Learned estimates of DFT results for possibly hypothetical materials.

| Compound | Theory | Remark | Result |
|---|---|---|---|
| Pnnm FeP2(101) on Pmn21 Cu3AsS4(110) | ML-r2SCAN+rVV10 with HSE06 band edges | - | band offset VBM(FeP2) − VBM(Cu3AsS4) -0.3 eV |
| trigonal Er2O2Se(0001)/tetragonal SnO2(101) heterojunction | ML-r2SCAN+rVV10 with HSE06 band edges | 4f levels left out | band offset VBM(Er2O2Se) − VBM(SnO2) 2.4 eV |